Calculated results with some random noise added

α-GaN, Ga-Fe pair (Ga<sub>i</sub>–Fe<sub>Ga</sub>)
functional: approximate HSE06
remark: Fe_Ga–Ga_i(+3) has rearranged away from the named sites
complex binding energy (energy cost of separating the pair) for Fermi level at the valence band maximum: 1.26 eV

4H-SiC (space group P6<sub>3</sub>mc), substitutional Mg impurity at the Si site (MgSi)
functional: approximate HSE06
transition level ε(+1/0) measured down from the CBM: 2.73 eV

bixbyite Y<sub>2</sub>O<sub>3</sub>, F-F pair (FO–FO)
functional: approximate HSE06
complex binding energy (energy cost of separating the pair) for F<sub>O</sub><sup>+1</sup> + F<sub>O</sub><sup>+1</sup> ⇌ (F<sub>O</sub>-F<sub>O</sub>)<sup>+2</sup>: -0.87 eV

2H-AlN, Si-C pair (SiAl–CN)
functional: approximate HSE06
complex binding energy (energy cost of separating the pair) for C<sub>N</sub><sup>0</sup> + Si<sub>Al</sub><sup>+1</sup> ⇌ (C<sub>N</sub>-Si<sub>Al</sub>)<sup>+1</sup>: 0.68 eV

TiC (space group Fm-3m), Ta migration by the vacancy mechanism, rock-salt, on Ti's site, paired with a vacancy of Ti
functional: approximate r2SCAN
remark: The search reached its limit of time before it had tried every likely hop, so a lower path is likelier than usual; The C atoms round a vacancy of Ti can bond to each other in many ways, of which a search meets only some
migration barrier in all three dimensions: 7.19 eV

Si (space group Fd-3m), interstitial Ag diffusion, diamond-cubic, q = +1
functional: approximate HSE06
migration barrier in all three dimensions: 0.75 eV

sinoite (Si<sub>2</sub>N<sub>2</sub>O), H-B pair (H<sub>i</sub>–B<sub>Si</sub>)
functional: approximate HSE06
transition level ε(+1/0) measured from the VBM: 0.97 eV

hexagonal La<sub>2</sub>O<sub>3</sub> (space group P-3m1), H-Zr pair (H<sub>i</sub>–Zr<sub>La</sub>)
functional: approximate HSE06
complex binding energy (energy cost of separating the pair) for Zr<sub>La</sub><sup>-1</sup> + H<sub>i</sub><sup>-1</sup> ⇌ (Zr<sub>La</sub>-H<sub>i</sub>)<sup>-2</sup>: 0.02 eV